Estimated by a model fitted to DFT

According to ML-predicted r2SCAN+rVV10, terbium arsenide (100) (Fm-3m) deposited on CaCd₂As₂(10-11) (P-3m1) (remark: this method failed a lab check: work of separation) has a work of separation of 0.78 J/m².

At the ML-predicted r2SCAN+rVV10 level, VRh₃(100) (Pm-3m) deposited on Cu₂ZnGeTe₄(001) (I-4) (remark: this method failed a lab check: work of separation) shows a work of separation of 3.21 J/m².

At the ML-predicted r2SCAN+rVV10 level, strontium(0001) (P6₃/mmc) deposited on molybdenum mononitride (10-11) (P6₃mc) shows a work of separation of 2.31 J/m².

At the ML-predicted r2SCAN+rVV10 level, P-3m1 Sc2C(10-10) on Pnma PtSi(011) shows a work of separation of 3.59 J/m².

According to ML-predicted r2SCAN+rVV10, I-42m Ag2ZnSnS4(001) on Pnma MoO3(100) has a work of separation of 0.41 J/m².

According to ML-predicted r2SCAN+rVV10, niobium disilicide (0001) (P6₂22) deposited on cesium oxide (0001) (R-3m) (remark: this method failed a lab check: work of separation) has a work of separation of 0.51 J/m².

At the ML-predicted r2SCAN+rVV10 level, LuRh₂(100) (Fd-3m) deposited on niobium phosphide (001) (I4₁md) shows a work of separation of 4.3 J/m².

According to ML-predicted r2SCAN+rVV10, iron diarsenide (010) (Pnnm) deposited on molybdenum trioxide (100) (Pnma) has a work of separation of 0.4 J/m².

At the ML-predicted r2SCAN+rVV10 level, Cu₂HgSiTe₄(103) (I-42m) deposited on Li₂PdO₂(001) (Immm) shows a work of separation of 0.42 J/m².

According to ML-predicted r2SCAN+rVV10, antimony telluride (0001) (R-3m) deposited on potassium telluride (111) (Fm-3m) has a work of separation of 0.21 J/m².

At the ML-predicted r2SCAN+rVV10 level, P63mc Ru7B3(0001) on R-3m Bi2Te2S(0001) (remark: this method failed a lab check: work of separation) shows a work of separation of 2.02 J/m².

At the ML-predicted r2SCAN+rVV10 level, boron phosphide (100) (F-43m) deposited on lead telluride (100) (Fm-3m) shows a work of separation of 1.55 J/m².